Formula & Space group & Method & Result \\
\hline
C5H4AgNO3Mo & P-1 & ML-r²SCAN+rVV10 & lower limit of lattice thermal conductivity 0.76 W m⁻¹ K⁻¹ \\
Zr5S2Te2 & Cmce & ML-r2SCAN meta-GGA & density of states at the Fermi level 0.43 per eV per atom \\
MgMnSi3C14 & Cmcm & ML-r2SCAN meta-GGA & vibrational free energy at 50 K 120 meV per atom \\
Pd2Mg2MoTe5 & P-1 & ML-r²SCAN+rVV10 & μ_0M_s 0.01 T \\
Sr2GeAgP2 & P-6m2 & ML-r2SCAN meta-GGA & smallest principal plasma frequency 0.9 eV \\
Sr3Y4Al18In9Cu2 & Pnnm & ML-r2SCAN meta-GGA & total DOS at the Fermi energy 0.25 per eV per atom \\
Al3V3In2O15 & P63/m & ML-r²SCAN + SOC & conduction-electron spin splitting 0 meV \\
LaAgAl4Ge2 & R-3m & ML-r2SCAN meta-GGA & ħω_p (intraband, unscreened) 3.5 eV \\